Formula & Space group & Case & Method & Remark & Formation energy (charge +1, Fermi level at VBM) [eV] \\
\hline
HgRh2Se4 & Fd-3m & interstitial Au, in the growth that favours it most & ML-r2SCAN with HSE06 band edges & further charges may be stable & 0.68 \\
Sr2ZnBiAs & P21/m & Ac on Sr's site, in the growth that favours it most & ML-r2SCAN+rVV10 with HSE06 band edges & further charges may be stable & 0.21 \\
BiScO3 & C2/c & B on Bi's site, in the growth that favours it most & ML-r2SCAN with HSE06 band edges & further charges may be stable & 1.14 \\
Mg4O(AsO4)2 & P2_1/c & O_{i}, optimal growth conditions for forming the defect & ML-r2SCAN with HSE06 band edges & further charges may be stable & 1.68 \\
LaSeF & P6_3/mmc & C_{Se}, optimal growth conditions for forming the defect & ML-r2SCAN with HSE06 band edges & further charges may be stable & 2.51 \\
Ge5Si11 & P1 & Hf on Ge's site, in the growth that favours it most & ML-r2SCAN with HSE06 band edges & further charges may be stable & 2.58 \\
Cu2Ga2TeS3 & C2 & Ru_{S}, optimal growth conditions for forming the defect & ML-r2SCAN with HSE06 band edges & further charges may be stable & 2.34 \\
BaSr2Si2O7 & Pmn2_1 & O_{i}, optimal growth conditions for forming the defect & ML-r2SCAN with HSE06 band edges & further charges may be stable & 1.36 \\
ZnTe & P3m1 & Cl_{Te}, optimal growth conditions for forming the defect & ML-r2SCAN with HSE06 band edges & further charges may be stable & -0.10 \\
K3AlAs2 & P-1 & Ba_{K}, optimal growth conditions for forming the defect & ML-r2SCAN+rVV10 with HSE06 band edges & further charges may be stable & -0.58 \\
Ca2Tc3O8 & C2/m & substitutional vanadium impurity at the technetium site, optimal growth conditions for forming the defect & ML-r2SCAN+rVV10 with HSE06 band edges & further charges may be stable & -0.23 \\
Cs3GaTe3 & C2/m & Nb_{Te}, optimal growth conditions for forming the defect & ML-r2SCAN+rVV10 with HSE06 band edges & further charges may be stable & 2.33 \\
RhAsS & P213 & N on S's site, in the growth that favours it most & ML-r2SCAN with HSE06 band edges & further charges may be stable & 3.14 \\
SbOF & Pnma & H_{i}, optimal growth conditions for forming the defect & ML-r2SCAN+rVV10 with HSE06 band edges & further charges may be stable & -0.87 \\
BaHg4Au2O8 & I4/mmm & V_{Au}, optimal growth conditions for forming the defect & ML-r2SCAN with HSE06 band edges & further charges may be stable & 2.75 \\
KHF2 & I4/mcm & Cu_{i}, optimal growth conditions for forming the defect & ML-r2SCAN with HSE06 band edges & further charges may be stable & -2.32 \\